All results below come from a machine-learned surrogate that estimates what the named method would give; none is a calculation or measurement. Some random noise has been added.

Note on Rh(111)/monazite-structured LaPO<sub>4</sub>(010) with 10.4 hydrogen atoms per square nanometre between film and substrate (remark: not checked against measurements): relaxed work of adhesion with estimated r²SCAN is about 0.2 J m⁻².
If estimated HSE06 is used for ML WSe<sub>2</sub> with one molybdenum atom adsorbed on the sheet sitting right next to tellurium on the Se sublattice, the resulting neutral binding energy (referenced to the two isolated neutral defects, positive if pairing is favoured) is about -0.6 eV.
Entry for an Ag interstitial defect paired with a Ni interstitial defect in magnesium oxide: estimated HSE06 Eb for neutral pair from neutral constituents (energy cost of separating the pair) = 1.8 eV.
Estimated r2SCAN+rVV10 work of separation (relaxed separated slabs minus the joined interface, per unit area, with the impurity on its preferred side) for the Bi(0001)-on-W-ended tungsten carbide-structured WC(0001) interface carrying carbon at an areal density of 13.7 nm^-2 (remark: this method has passed no lab check, and failed one on pairs that react): 0.7 J m⁻².
With estimated r²SCAN, the segregation energy (best interface site versus semiconductor bulk, negative values favour pile-up) for an interstitial titanium atom placed at the amorphous Lu<sub>0.8</sub>Nb<sub>0.2</sub>O<sub>1.7</sub>-on-Ge(001) interface (remark: an idealized interface; a learned potential made the glass) is -3.49 eV.
At the estimated r2SCAN+rVV10 level, the relaxed film-substrate work of separation for NiAl(110)/rutile-structured MgF<sub>2</sub>(110) with a sheet density of 8.8e14 boron atoms per cm² between film and substrate (remark: this method failed a lab check: a work of adhesion's change between two substrates) is 0.6 J m⁻².
[estimated HSE06] The binding energy of the complex (energy released on pairing) for neutral pair from neutral constituents for the vacancy-niobium pair (V_{As}–Nbᵢ) in B3 aluminum arsenide is 2.0 eV.
